Estimates, from a fitted model

Columns: ML-estimated formation enthalpy [eV/atom]; ML-estimated thermal conductivity [W/(m K)]
Co1 Na2 O2, -1.50, 3.9
S3 Zr2, -1.83, 14
Li1 Se1, -1.04, 1.6
Sn3Rh, -0.36, 11
tetragonal Cl1 N1 Sn1 (P4/nmm), -0.49, 8
Pd2 Pr1 S4, -1.12, 2.1
Ba2 Cl1 N1, -1.63, 1.3
O7 Sb2 Zr1, -2.21, 9
HNdNb2O7, -2.91, 1.2
BiS₀.₉₆Se₀.₀₄Br, -0.57, 0.77
La2 O6 Pd1 Se1 Sm2, -3.16, 2.5
TaTi2O6, -3.18, 4.0
Eu6WO12, -3.30, 2.8
Te3Pt13, -0.08, 12
Bi3 Ca1 Ga3 O15 P2, -2.16, 1.3
Ag1 F4 La1, -3.31, 1.3
ZrCr2F12, -3.02, 2.0
Sn3 Ta1, -0.10, 8
RbBrCl2, -1.22, 0.56
LiAu7, -0.12, 130
K7Pd2I3O6F18, -1.93, 0.78
Cs1 F2 I1 O1, -1.73, 0.56
K2Rb2BCl7, -1.98, 0.52
hexagonal C1 Mo1 (P6̄m2), -0.21, 140